Values estimated by a neural network for known or invented materials (not calculations)

* Cd3ZnS4 [P-43m], (100) surface: ML-r2SCAN+rVV10 E_vac − E_VBM 5.87 eV
* LaBaSbO [P4/nmm], (102) surface: ML-r2SCAN+rVV10 E_vac − E_VBM 2.79 eV
* Sc2Ge2O7 (scandium pyrogermanate) [C2/c, no. 15], (100) slab: ML-r2SCAN E_vac − E_VBM 7.85 eV
* AgIO2 [R-3m], (01-12) surface: ML-r2SCAN E_vac − E_VBM 5.31 eV
* (111) Cs2HgTe surface [Fm-3m, no. 225]: ML-r2SCAN+rVV10 E_vac − E_VBM 3.33 eV
* K3OsO4(OH)2 [P21/m], (11-1) surface: ML-r2SCAN E_vac − E_VBM 3.51 eV
* (001) PbCuScSe3 surface [Cmcm, no. 63]: ML-r2SCAN+rVV10 E_vac − E_VBM 4.89 eV
* (11-20) Tl3AuS2 surface [R-3c, no. 167]: ML-r2SCAN E_vac − E_VBM 4.31 eV
* (110) Mg6ReO8 surface [Fm-3m, no. 225]: ML-r2SCAN E_vac − E_VBM 3.47 eV
* CuMoO4 (copper molybdate) [P2/c, no. 13], (010) slab: ML-r2SCAN+rVV10 E_vac − E_VBM 7.06 eV
* (20-1) Na3Cd2SbO6 surface [C2/m, no. 12]: ML-r2SCAN E_vac − E_VBM 4.74 eV
* (110) RbVSi2O7 surface [P4bm, no. 100]: ML-r2SCAN E_vac − E_VBM 6.07 eV